Estimated by a model fitted to DFT

| Crystal | Space group | Case | Method | Result |
|---|---|---|---|---|
| antiferrodistortive SrTiO3 | - | W on Sr's site next to interstitial H | ML-predicted HSE06 | stabilization energy of the pair in W_Sr(-1) + H_i(+1) → W_Sr–H_i(0) 0.59 eV |
| zinc-blende SiGe | - | nearest-neighbor pair of substitutional Fe on the Si sublattice and a B_Si substitution, an ordered alloy | ML-predicted HSE06 | binding energy at E_F = the conduction band's bottom 0.06 eV |
| β-Ga2O3 | - | interstitial K and substitutional Zr on the Ga site side by side | estimated HSE06 | fixed-charge binding energy for Zr_Ga(+1) + K_i(+1) → Zr_Ga–K_i(+2) -0.35 eV |
| hafnon, HfSiO4 | - | Al on the Si site paired with Fe substituting for Si | ML-HSE06 | pair binding energy for a Fermi level at mid-gap -0.31 eV |
| rhombohedral LaAlO3 | R-3c | complex of Ti on the La site and a Zr_Al substitution | estimated HSE06 | neutral complex dissociation energy 1.3 eV |
| β-Si3N4 | - | first-neighbour pair formed by C substituting for Si and Cr at an interstitial site | surrogate HSE06 | complex binding energy for total charge -1 3.54 eV |
| wurtzite AlN | - | substitutional Na on the Al site and the Fe_Al substitutional defect side by side | estimated HSE06 | pair binding energy for a Fermi level at mid-gap 0.26 eV |
| Hf0.5Zr0.5O2 in hafnia's polar orthorhombic form, with Hf and Zr in alternate (001) planes | - | substitutional N on the O site and a single Hf vacancy on neighbouring sites | ML-predicted HSE06 | energy released by the reaction N_O(+1) + v_Hf(-1) → N_O–v_Hf(0) 4.47 eV |
| monoclinic HfO2 | - | Al replacing a Hf atom next to a Hf vacancy | ML-HSE06 | complex binding energy with E_F at the host's own trapped hole's level 0.15 eV |
| zinc-blende GaAs | F-43m | Zr at a Ga site next to a vacancy on the Ga site | estimated HSE06 | neutral complex dissociation energy 1.62 eV |
| wurtzite ZnO | - | nearest-neighbour pair of substitutional Li on the Zn site and Cu at an interstitial site | estimated HSE06 | binding energy (positive if they attract) (Li_Zn(-1) + Cu_i(+2) → Li_Zn–Cu_i(+1)) 1.79 eV |
| alpha-Ge | - | Al_Ge substitutional defect in the first coordination shell of Te occupying one Ge site | ML-HSE06 | reaction energy gain for Al_Ge(-1) + Te_Ge(+2) → Al_Ge–Te_Ge(+1) 0.84 eV |